Estimated by a model fitted to DFT

1. hexagonal germanium(IV) oxide, Be substituting for Ge next to Br substituting for O: ML-estimated HSE06 hybrid DFT (remark: shallow levels aren't counted) double donor level (2+/1+) above E$_v$ 0.24 eV
2. monoclinic HfO2 (P21/c), Ta on Hf's site next to W on Hf's site: ML-estimated HSE06 hybrid DFT (remark: shallow levels aren't counted) triple acceptor level (2−/3−) below E$_c$ 0.17 eV
3. InGaZnO4 (P2/m), Zr on Zn's site next to interstitial F, an ordered alloy: ML-HSE06 hybrid DFT complex binding energy for Zr$_{Zn}^{••}$ + F$_{i}$′ ⇌ (Zr$_{Zn}$–F$_{i}$)$^{•}$ (energy released on pairing) 1.07 eV
4. zinc-blende gallium(III) antimonide, vacancy-assisted diffusion of substitutional Ca on Ga sites, q=-4: ML-HSE06 hybrid DFT migration barrier 2.18 eV
5. disilicon dinitride oxide (Cmc2$_1$), O-on-N antisite defect next to an interstitial vanadium atom: ML-estimated HSE06 hybrid DFT complex binding energy for neutral pair from neutral constituents (energy released on pairing) 2.84 eV
6. rutile (titanium(IV) oxide), Sr substituting for Ti next to an interstitial Be atom: ML-HSE06 hybrid DFT complex binding energy for E$_F$ = E$_v$ + E$_g$/2 (energy released on pairing) 0.28 eV
7. ordered Hf$_{0.5}$Zr$_{0.5}$O$_2$ (Pc), P substituting for O next to an interstitial H atom, alloy in an ordered configuration: surrogate HSE06 hybrid DFT (remark: shallow levels aren't counted) transition level (6+/4+) above E$_v$ 1.95 eV
8. bixbyite diindium trioxide, interstitial Be atom next to an interstitial C atom: surrogate HSE06 hybrid DFT (remark: shallow levels aren't counted) transition level (6+/4+) below E$_c$ 1.45 eV
9. wurtzite GaN (P63mc), Mg on Ga's site next to a vacancy of Ga: surrogate HSE06 hybrid DFT (remark: shallow levels aren't counted) acceptor ionization energy (0/1−) 1.25 eV
10. hexagonal La2O3 (P-3m1), Ge on La's site next to P on La's site: ML-HSE06 hybrid DFT (remark: shallow levels aren't counted) transition level (1−/3−) above E$_v$ 4.38 eV
11. wurtzite zinc monoxide, Mg substituting for Zn next to an interstitial F atom: surrogate HSE06 hybrid DFT (remark: shallow levels aren't counted) acceptor ionization energy (0/1−) 0.61 eV
12. CuAu-I ordered InGaAs2 (P-4m2), Re on Ga's site next to Sr on In's site, an ordered alloy: ML-estimated HSE06 hybrid DFT complex binding energy for Re$_{Ga}^{••}$ + Sr$_{In}$′ ⇌ (Re$_{Ga}$–Sr$_{In}$)$^{•}$ (energy released on pairing) 0.52 eV
13. monoclinic zirconium(IV) oxide, C substituting for Zr next to Sn substituting for Zr: ML-predicted HSE06 hybrid DFT (remark: shallow levels aren't counted) triple donor level (3+/2+) above E$_v$ 0.38 eV
14. cubic boron nitride, Cu substituting for B next to Ti substituting for B: ML-estimated HSE06 hybrid DFT (remark: shallow levels aren't counted) donor ionization energy (1+/0) 5.11 eV
15. bixbyite yttrium sesquioxide, Mg$_{i}$ diffusion, q=0: ML-estimated HSE06 hybrid DFT migration barrier 0.97 eV
16. zinc-blende AlAs (F-43m), In on Al's site next to Zr on Al's site: ML-estimated HSE06 hybrid DFT (remark: shallow levels aren't counted) donor level (1+/0) above E$_v$ 1.77 eV
17. 4H-carborundum, As substituting for Si next to Ga substituting for C: ML-HSE06 hybrid DFT complex binding energy for neutral pair from neutral constituents (energy released on pairing) 3.04 eV
18. beta-trisilicon tetranitride (P6$_3$/m), C substituting for N next to C substituting for N: ML-estimated HSE06 hybrid DFT (remark: shallow levels aren't counted) double acceptor level (1−/2−) above E$_v$ 3.02 eV
19. rutile tin(IV) oxide (P4$_2$/mnm), Be substituting for Sn next to Sb substituting for Sn: surrogate HSE06 hybrid DFT complex binding energy for Be$_{Sn}^{×}$ + Sb$_{Sn}^{•}$ ⇌ (Be$_{Sn}$–Sb$_{Sn}$)$^{•}$ (energy released on pairing) 0.32 eV
20. α-aluminum(III) oxide, Ca substituting for Al next to Sr substituting for Al: surrogate HSE06 hybrid DFT (remark: shallow levels aren't counted) double acceptor level (1−/2−) above E$_v$ 1.93 eV
21. rhombohedral yttrium oxide fluoride, Pd$_{i}$ diffusion, q=0: estimated r2SCAN meta-GGA migration barrier 1.39 eV
22. fluorite-type calcium difluoride, Be$_{i}$ diffusion, q=+2: surrogate HSE06 hybrid DFT migration barrier 0.96 eV
23. elemental silicon-I, substitutional P next to an interstitial Co atom: ML-predicted HSE06 hybrid DFT complex binding energy for n-type limit, E$_F$ = E$_c$ (energy released on pairing) 0.24 eV
24. zinc-blende gallium monoarsenide (F$\bar{4}$3m), Sn substituting for Ga next to an interstitial Be atom: surrogate HSE06 hybrid DFT complex binding energy for Sn$_{Ga}^{•}$ + Be$_{i}^{••}$ ⇌ (Sn$_{Ga}$–Be$_{i}$)$^{•••}$ (energy released on pairing) -0.73 eV
25. tetragonal strontium titanium trioxide, La substituting for Sr next to S substituting for O: ML-predicted HSE06 hybrid DFT complex binding energy for La$_{Sr}^{•}$ + S$_{O}^{••••}$ ⇌ (La$_{Sr}$–S$_{O}$)$^{•••••}$ (energy released on pairing) -0.21 eV
26. zinc-blende ZnSe (F$\bar{4}$3m), Al substituting for Zn next to Hf substituting for Zn: ML-predicted HSE06 hybrid DFT complex binding energy for Al$_{Zn}^{•}$ + Hf$_{Zn}^{•}$ ⇌ (Al$_{Zn}$–Hf$_{Zn}$)$^{••}$ (energy released on pairing) -0.26 eV
27. cubic indium monophosphide (F$\bar{4}$3m), Ga substituting for P next to an interstitial K atom: surrogate HSE06 hybrid DFT complex binding energy for E$_F$ = E$_v$ + E$_g$/2 (energy released on pairing) 0.41 eV
28. monoclinic gallium sesquioxide, Li substituting for Ga next to an interstitial N atom: ML-HSE06 hybrid DFT complex binding energy for Li$_{Ga}^{•}$ + N$_{i}^{••}$ ⇌ (Li$_{Ga}$–N$_{i}$)$^{•••}$ (energy released on pairing) 1.81 eV
29. B1 magnesium monoxide, S substituting for O next to Zn substituting for Mg: ML-estimated HSE06 hybrid DFT complex binding energy for S$_{O}^{×}$ + Zn$_{Mg}$′ ⇌ (S$_{O}$–Zn$_{Mg}$)′ (energy released on pairing) 0.71 eV
30. ZnTe (F-43m), Fe on Zn's site next to N on Te's site: surrogate HSE06 hybrid DFT complex binding energy for Fe$_{Zn}^{•}$ + N$_{Te}$′ ⇌ (Fe$_{Zn}$–N$_{Te}$)$^{×}$ (energy released on pairing) 0.59 eV
31. wurtzite aluminium nitride (P6$_3$mc), Si substituting for Al next to an interstitial Ni atom: surrogate HSE06 hybrid DFT complex binding energy for Si$_{Al}^{•}$ + Ni$_{i}^{•}$ ⇌ (Si$_{Al}$–Ni$_{i}$)$^{••}$ (energy released on pairing) -0.61 eV
32. cuprite red copper oxide, Ti$_{i}$ diffusion, q=0: surrogate HSE06 hybrid DFT migration barrier 0.75 eV